| Formula | Space group | Case | Method | Remark | Result |
|---|---|---|---|---|---|
| amorphous 71.8SiO₂·12.8Al₂O₃·12.2La₂O₃·3.2B₂O₃ | - | - | ML-r2SCAN meta-GGA | a learned potential made the glass | static dielectric constant ε_0 7.9 |
| CrI₃ (0001)/ZnO (112̄0) interface | - | - | ML-r²SCAN+rVV10 with HSE06 band edges | - | valence band offset E_v(CrI₃) − E_v(ZnO) 0.44 eV |
| RbBaHf₆N₉ | P312 | (101̄1) surface | ML-r2SCAN meta-GGA | - | surface energy 1.28 J m⁻² |
| ferric oxide | R3̄c | (101̄1) surface, from the bulk band edges | ML-HSE06 hybrid DFT | - | VBM depth below vacuum 7.66 eV |